Surrogate-model predictions

We ran ML-predicted r2SCAN on sulfur migration by the vacancy mechanism in CaF2 (space group Fm-3m) (fluorite-type, on F's site, paired with a vacancy of F, charge 0) and found that its long-range migration barrier is 1.76 eV.